Estimates from a network trained on simulations for known or invented materials (not first-principles results).

ML-r²SCAN+rVV10 with HSE06 band edges run on C2/m CuNbO3(021) on P3121 Te(10-10) finished: VBM of CuNbO₃ relative to Te = -1.45 eV
ML-DFT-HSE06 run on amorphous As41Ge17S42 (remark: a learned potential made the glass) finished: estimated bandgap energy with band tails omitted = 2.23 eV
ML-DFT-HSE06 run on KMgVO4 (Cmcm), V on Mg's site (remark: further charges may be stable) finished: trap level E_t − E_v (+/0) = 3.27 eV
ML-DFT-r2SCAN run on Sn₆AlBiO₁₆ (C2/m, #12), (100) surface finished: ionization potential = 7.65 eV
ML-HSE06 with spin–orbit coupling run on HgₓZn₁₋ₓTe (x = 0.625)–CdTe heterointerface grown on GaP₀.₃₇₅Sb₀.₆₂₅(001) (remark: this method failed a lab check) finished: CBM of CdTe relative to Hg₀.₆₂₅Zn₀.₃₇₅Te = 0.33 eV
ML-DFT-r2SCAN run on WNbLi₄K₄Se₁₂O₂ (Pnma, #62), calculated at 300 K finished: isotopically pure lattice thermal conductivity = 0.48 W/(m K)
ML-r²SCAN0 run on Ti₇ScPb₈F₄₈ (R-3, #148) finished: enthalpy of formation = -3.37 eV per atom
ML-DFT-r2SCAN run on RhNi (Pmma, #51), (100) surface finished: DFT-r2SCAN adsorption energy of atomic carbon = 1.71 eV
ML-DFT-r2SCAN run on CuCaGe₂ (Cmcm, #63), (010) surface finished: WF = 4.48 eV
ML-DFT-r2SCAN run on AlZnPS (P3m1, #156) finished: clamped-ion permittivity ε_∞ computed with the r2SCAN functional = 6.38
ML-DFT-r2SCAN run on Au5Ga2Sb2 (P-1) finished: enthalpy of formation = -0.05 eV per atom
ML-r²SCAN+rVV10 run on CsAs2Se2IO6 (P6/mmm) finished: electron band mass = 0.54 m₀
ML-DFT-r2SCAN run on Ge₃O₃N₂ (Cmcm, #63), (110) surface, from the bulk band edges finished: ionization potential = 6.82 eV
ML-DFT-r2SCAN run on Li3RuAs3Te7 (R3) finished: estimated energy band gap = 0.95 eV
ML-r²SCAN+rVV10 run on Cu₃Hf₈TeSe₂ (F-43m, #216) finished: shear elastic modulus = 56 GPa
ML-r²SCAN and r²SCAN+rVV10 run on ZnNa₂SiSe₄ (I-42m, #121) finished: ε_∞ = 5.41
ML-r²SCAN+rVV10 on a learned potential's paths run on TiInPdTe₃ (P2₁/m, #11), Te diffusion via vacancies, path: the easiest finished: migration barrier = 0.89 eV
ML-DFT-HSE06 run on germanium dioxide (Pbca, #61), (010) surface, from the bulk band edges finished: ionization potential = 9.66 eV
ML-DFT-r2SCAN run on manganese (I-43m, #217), isolated Ag impurity finished: solution energy referenced to the solute's elemental chemical potential = 0.33 eV
ML-r²SCAN+rVV10 run on Bi7CoAs24Se48 (P1) finished: estimated energy band gap = 0.43 eV
ML-HSE06 with spin–orbit coupling run on In₀.₈₁₂₅Al₀.₁₂₅Ga₀.₀₆₂₅As–AlAs₁₋ₓSbₓ (x = 0.625) heterointerface grown on In₀.₁₈₇₅Al₀.₈₁₂₅As₀.₀₆₂₅P₀.₉₃₇₅(001) (remark: this method failed a lab check) finished: CBM of AlAs₀.₃₇₅Sb₀.₆₂₅ relative to In₀.₈₁₂₅Al₀.₁₂₅Ga₀.₀₆₂₅As = 0.27 eV
ML-r²SCAN+rVV10 run on CuAsTe₂ (Cc, #9) finished: shear elastic modulus = 18.0 GPa
ML-DFT-r2SCAN run on VTaCSe₂ (P3m1, #156) finished: shear elastic modulus = 35.4 GPa
ML-DFT-r2SCAN run on ZnAg₄P₁₂ (P2₁, #4) finished: shear elastic modulus = 32.0 GPa